Surrogate-model predictions for known or invented materials:

CaMoO$_4$(001) (scheelite type)/CuAu(101) interface
functional: ML-r2SCAN+rVV10 with HSE06 band edges
n-type SBH: 0.79 eV

a-Al$_{0.8}$Si$_{0.2}$O$_{0.64}$N$_{0.64}$ on top of 4H-SiC
functional: ML-r2SCAN with hybrid band edges
remark: a learned potential made the glass; this method failed a lab check
band offset CBM(Al$_{0.8}$Si$_{0.2}$O$_{0.64}$N$_{0.64}$) − CBM(4H-SiC): 0.82 eV

MgAgCd (21-30) surface (P6$_3$/mmc)
functional: ML-r²SCAN
work function Φ: 4.07 eV

SnUSe3 (Pnma)
functional: ML-r²SCAN
remark: without LO-TO splitting
highest Γ-point phonon frequency: 208 1/cm